1. TaC(100)–arsenene monolayer interface: ML-r2SCAN+rVV10 unrelaxed work of separation 0.93 J/m²
2. Al(001) bonded to LaScO₃(001): ML-r2SCAN+rVV10 with HSE06 band edges electron barrier 1.67 eV
3. TiC in Fm3̄m, No. 225, C diffusion via vacancies, path: the easiest: ML-r2SCAN on a learned potential's paths migration barrier 4.39 eV
4. TiLa₃Li₂N₆O in Cm, No. 8: ML-r2SCAN+U and HSE06 static permittivity 23.0
5. Re₂P–c-BN(001) interface: ML-r2SCAN with HSE06 band edges (remark: this method failed a lab check) electron barrier 3.24 eV
6. Pd3Pt7 in C2/m, neutral Pt vacancy, Pt-rich: ML-r2SCAN meta-GGA defect formation energy 0.76 eV
7. SrLi7TaSiO9 in R-3c: ML-r2SCAN meta-GGA electronic permittivity by r2SCAN 3.20
8. Sm4Al7IrW3 in P4/m: ML-r2SCAN meta-GGA shear modulus 65 GPa